At the ML-r2SCAN level, triclinic zinc molybdate shows a high-frequency dielectric constant ε∞ (r2SCAN) of 3.56.
At the ML-r²SCAN+rVV10 level, lead(110) deposited on barium stannate (100) (remark: this method failed a lab check) shows an ideal work of separation of 1.06 J/m².
At the ML-r2SCAN level, the (120) facet of Sb4Pd2In5 (space group Pbam, orthorhombic) shows a γ_surf of 0.48 J/m².
According to ML-r²SCAN+U, a neutral O vacancy in lithium tantalate (space group R-3, rhombohedral) (O-rich conditions) has a formation enthalpy of 6.40 eV.
At the ML-r²SCAN+rVV10 level, La16GeB3Se12 (space group P-6m2, hexagonal) shows a bulk modulus B of 71 GPa.
According to ML-r²SCAN+U+rVV10, the (10-14) facet of NaCO3 (space group R-3c, rhombohedral) has an ionisation energy of 6.65 eV.
At the ML-r2SCAN level, cerium silver selenide (CeAgSe2) (space group I41md, tetragonal) shows a conduction-band effective mass of 3.7 m₀.
At the ML-PBEsol + spin-orbit coupling level, intermetallic Ca2Au (space group Pnma, orthorhombic) shows an intrinsic resistivity at 300 K of 31.3 uOhm cm.